Neural-network predictions for materials that may not exist (not simulated directly)

When the IrTa/a-Al2O3 interface is calculated with ML-r2SCAN (remark: a learned potential made the glass; this method failed a lab check), the effective work function is 4.09 eV.
We ran ML-r2SCAN on crystalline RuW on amorphous SiO2 (remark: a learned potential made the glass; this method failed a lab check) and found that its effective work function is 4.39 eV.
We ran ML-r2SCAN on crystalline TcRh on amorphous Al2O3 with 2 O/nm² between them (remark: a learned potential made the glass; this method failed a lab check) and found that its effective work function is 4.98 eV.
When the Sc3Pb/a-HfO2 interface is calculated with ML-r2SCAN (remark: a learned potential made the glass; this method failed a lab check), the effective work function is 3.31 eV.
We ran ML-r2SCAN on the largely disordered Hf3Pd/a-ZrO2 interface, with 4.5 interfacial O atoms per nm² (remark: a learned potential made the glass; this method failed a lab check) and found that its effective work function is 3.56 eV.
We ran ML-r2SCAN on the largely disordered AlAu/a-HfO2 interface (remark: a learned potential made the glass; this method failed a lab check) and found that its effective work function is 3.64 eV.
We ran ML-r2SCAN on the crystalline Mo3VC4/a-ZrO2 interface, with 4.5 interfacial O atoms per nm² (remark: a learned potential made the glass; this method failed a lab check) and found that its effective work function is 4.15 eV.
We ran ML-r2SCAN on crystalline IrPd on amorphous HfSiO4 (remark: a learned potential made the glass; this method failed a lab check) and found that its effective work function is 5.38 eV.
We ran ML-r2SCAN on the Pt3Mo/a-SiO2 interface (remark: a learned potential made the glass; this method failed a lab check) and found that its effective work function is 4.88 eV.
We ran ML-r2SCAN on Re3Pd on amorphous Al2O3 (remark: a learned potential made the glass; this method failed a lab check) and found that its effective work function is 4.47 eV.
We ran ML-r2SCAN on the crystalline Nb3AlN4/a-Al2O3 interface, with 7 interfacial O atoms per nm² (remark: a learned potential made the glass; this method failed a lab check) and found that its effective work function is 5.24 eV.
When the Mo3V/a-SiO2 interface is calculated with ML-r2SCAN (remark: a learned potential made the glass; this method failed a lab check), the effective work function is 3.99 eV.
When the ZrBa/a-Al2O3 interface is calculated with ML-r2SCAN (remark: a learned potential made the glass; this method failed a lab check), the effective work function is 3.27 eV.
When the crystalline Hf3Al/a-ZrO2 interface is calculated with ML-r2SCAN (remark: a learned potential made the glass; this method failed a lab check), the effective work function is 3.60 eV.
When the largely disordered Sr3Si/a-ZrO2 interface is calculated with ML-r2SCAN (remark: a learned potential made the glass; this method failed a lab check), the effective work function is 3.47 eV.
We ran ML-r2SCAN on the crystalline Mo3ZrN4/a-Al2O3 interface (remark: a learned potential made the glass; this method failed a lab check) and found that its effective work function is 3.43 eV.
When Pb3Al on amorphous Al2O3 is calculated with ML-r2SCAN (remark: a learned potential made the glass; this method failed a lab check), the effective work function is 3.97 eV.
When the AlV/a-ZrO2 interface is calculated with ML-r2SCAN (remark: a learned potential made the glass; this method failed a lab check), the effective work function is 3.73 eV.
When the BaPt/a-ZrO2 interface is calculated with ML-r2SCAN (remark: a learned potential made the glass; this method failed a lab check), the effective work function is 3.57 eV.
When the Ni3Cd/a-SiO2 interface is calculated with ML-r2SCAN (remark: a learned potential made the glass; this method failed a lab check), the effective work function is 3.96 eV.
We ran ML-r2SCAN on largely disordered AlZr on amorphous Al2O3 (remark: a learned potential made the glass; this method failed a lab check) and found that its effective work function is 3.63 eV.
We ran ML-r2SCAN on the Ir3In/a-HfO2 interface, with 4.5 interfacial O atoms per nm² (remark: a learned potential made the glass; this method failed a lab check) and found that its effective work function is 5.15 eV.
When Lu3Be on amorphous ZrO2 with 4.5 O/nm² between them is calculated with ML-r2SCAN (remark: a learned potential made the glass; this method failed a lab check), the effective work function is 3.49 eV.
We ran ML-r2SCAN on the crystalline TaCoN2/a-HfO2 interface (remark: a learned potential made the glass; this method failed a lab check) and found that its effective work function is 4.09 eV.
We ran ML-r2SCAN on the LaHf/a-HfSiO4 interface (remark: a learned potential made the glass; this method failed a lab check) and found that its effective work function is 3.70 eV.
We ran ML-r2SCAN on the crystalline TaZr/a-HfSiO4 interface (remark: a learned potential made the glass; this method failed a lab check) and found that its effective work function is 3.98 eV.
When the crystalline NbRe/a-HfO2 interface, with 2 interfacial O atoms per nm² is calculated with ML-r2SCAN (remark: a learned potential made the glass; this method failed a lab check), the effective work function is 4.07 eV.
When the Al3Ca/a-SiO2 interface is calculated with ML-r2SCAN (remark: a learned potential made the glass; this method failed a lab check), the effective work function is 3.13 eV.
We ran ML-r2SCAN on the Al3Ru/a-HfO2 interface (remark: a learned potential made the glass; this method failed a lab check) and found that its effective work function is 3.47 eV.
When the In3Be/a-Al2O3 interface is calculated with ML-r2SCAN (remark: a learned potential made the glass; this method failed a lab check), the effective work function is 3.86 eV.
We ran ML-r2SCAN on the PbTa/a-HfO2 interface, with 4.5 interfacial O atoms per nm² (remark: a learned potential made the glass; this method failed a lab check) and found that its effective work function is 4.34 eV.
We ran ML-r2SCAN on Rh3Ni on amorphous HfO2 with 4.5 O/nm² between them (remark: a learned potential made the glass; this method failed a lab check) and found that its effective work function is 5.32 eV.